Estimates for ideal, clean interfaces

trigonal Ti₃O (0001) grown on cubic TbHg (111) | ML-estimated r2SCAN+rVV10 | interfacial work of separation: 3.21 J/m^2
cubic ThP (100) grown on cubic SrTl (110) | ML-estimated r2SCAN+rVV10 | interfacial work of separation: 1.08 J/m^2
Fm-3m Cu(100) on P4/nmm BiOI(001) | ML-estimated r2SCAN+rVV10 (remark: this method failed a lab check: work of separation) | interfacial work of separation: 0.6 J/m^2
interface between Rh (111) and orthorhombic perovskite-type NaTaO₃ (001) | ML-estimated r2SCAN+rVV10 (remark: this method failed a lab check: a work of adhesion's change between two substrates) | interfacial work of separation: 1.11 J/m^2